These calculated values have been blurred a little, so none is exact

Compound, Space group, Case, Method, Remark, Result
rutile GeO2, -, "nearest-neighbor pair of an extra, interstitial H atom and Al in place of one Ge atom", approximate HSE06, -, energy gain upon Al_Ge(-1) + H_i(+1) → Al_Ge–H_i(0) 0.49 eV
theta-Al2O3, -, N_O substitutional defect adjacent to an empty Al lattice site, approximate HSE06, N_O–v_Al(-4) may not be converged; N_O–v_Al can rearrange into a lower defect; v_Al(-3) may not be converged, binding energy for N_O(-1) + v_Al(-3) → N_O–v_Al(-4) -0.84 eV
wurtzite ZnO, -, N_O-S_O pair, approximate HSE06, N_O–S_O can rearrange into a lower defect, binding energy of the 0 complex -0.01 eV
HfZrO4, Pc, "yttrium in place of one hafnium atom beside a N_O substitution, an ordered alloy", approximate HSE06, the host may rearrange around N_O–Y_Hf(+6); N_O–Y_Hf(+6) may not be converged; the host may rearrange around N_O(+7); N_O(+7) may not be converged; the host may rearrange around Y_Hf(+1), binding energy (Fermi level at the host's own trapped hole's level) 1.12 eV
zinc-blende AlAs, F-43m, complex of O substituting for As and O at an As site, approximate HSE06, the host may rearrange around O_As–O_As(-2), defect-pair binding energy for O_As(-1) + O_As(-1) → O_As–O_As(-2) 0.51 eV
InGaZnO4, P2/m, "one Mg atom in place of a host Zn atom adjacent to substitutional Hf on the In site, an ordered alloy", approximate HSE06, -, binding energy of the +1 complex -0.33 eV
zinc-blende GaAs, F-43m, nearest-neighbour configuration of the Be-on-Ga substitution and a single O atom replacing As, approximate HSE06, -, binding energy (positive if they attract) (Be_Ga(-1) + O_As(+1) → Be_Ga–O_As(0)) 0.31 eV
wurtzite AlN, -, complex of C at a N site and Li on the Al site, approximate HSE06, C_N–Li_Al(+4) can rearrange into a lower defect; C_N–Li_Al(+4) may not be converged; C_N–Li_Al can rearrange into a lower defect, binding energy (attraction positive) for C_N(+3) + Li_Al(+1) → C_N–Li_Al(+4) 5.73 eV
monoclinic HfO2, -, complex of carbon at an oxygen site and a copper atom at an interstitial site, approximate HSE06, a level of C_O–Cu_i may be missing, binding energy for C_O(-1) + Cu_i(+1) → C_O–Cu_i(0) 1.89 eV
diamond cubic Si, Fd-3m, nearest-neighbour pair of the In_Si substitutional defect and Zn occupying one Si site, approximate HSE06, -, stabilization energy of the pair in In_Si(-1) + Zn_Si(0) → In_Si–Zn_Si(-1) 1.59 eV
tetragonal SrTiO3, -, V_O defect adjacent to one Al atom in place of a host Ti atom, approximate HSE06, "sensitive to the host's soft mode; the perfect host can distort, which the reference lacks", binding energy (attraction positive) for Al_Ti(-1) + v_O(+2) → Al_Ti–v_O(+1) 0.03 eV
monoclinic ZrO2, P21/c, substitutional silicon on the zirconium sublattice next to a Ti_Zr substitution, approximate HSE06, -, association energy for Si_Zr(+1) + Ti_Zr(0) → Si_Zr–Ti_Zr(+1) 0.12 eV
rutile TiO2, -, F on the O sublattice and a single Al atom replacing Ti on neighbouring sites, approximate HSE06, sensitive to the host's soft mode, binding energy (attraction positive) for Al_Ti(-1) + F_O(+1) → Al_Ti–F_O(0) 0.17 eV
diamond-cubic Ge, -, S substituting for Ge and In occupying one Ge site side by side, approximate HSE06, -, binding energy evaluated at mid-gap 1.06 eV
2H-MoS2, -, nearest-neighbor pair of a vacancy on the sulfur site and substitutional chlorine on the sulfur sublattice, approximate HSE06, -, energy released by the reaction Cl_S(0) + v_S(-1) → Cl_S–v_S(-1) 0.47 eV
bixbyite Sc2O3, -, aluminum in place of one scandium atom next to the oxygen vacancy, approximate HSE06, -, binding energy at E_F = mid-gap 0.56 eV